Estimates, from a fitted model

Columns: ML-estimated lattice part of the thermal conductivity [W/(m K)]; ML-estimated thermal conductivity [W/(m K)]
TmLuSb: 4.21 12
CuSi: 4.56 46
Ba0.2Eu0.8AgAs: 1.22 1.4
Ag2HgSnTe4: 0.51 0.80
Au2Ga2SiCu6 (Cc): 1.23 34
La2GaNi2Sb: 2.53 5.7
AgMnAlTe3 (Cm): 1.01 0.9
FeBi2Se: 1.54 3.0
Ca5Ga2Sb6 (Pnma): 1.20 1.4
Pd0.799Sn0.051CoSb: 2.21 12
Ga6RhPt: 1.25 11
Zr4Nb2Te4P7: 6.6 6.9
Eu2Si2Ge: 1.85 3.0
CuIn0.64Al0.36Te2: 3.87 2.6
Si4Al6V2C3: 11.6 23
KGaTe2: 1.00 1.3
TiRuGe: 7.5 5.1
K3AuS2: 1.01 1.3
NaLiMg2As2: 2.78 3.6
CuIn0.8Al0.2Te2: 3.63 2.6
Ca0.0091Ce0.9009Fe4Sb11.97: 1.56 1.9
Gd5S7 (C2/m): 2.24 1.6
ZrNiBi: 4.40 12
Li2Te0.95O0.05 (Fm-3m): 3.36 3.7
Ba5Al2P6: 1.33 1.2
RuAl3: 4.46 10
FeSi0.97Ge0.03 (P213): 11.0 8
Bi2Te0.85Se0.15I: 0.54 0.50
SiAl0.04Ga2.96Se8Ag3: 0.78 0.48
V0.52Fe1.48P: 10.9 6.3
OsSb2P: 6.4 6.9
CdSb2Te: 0.89 1.2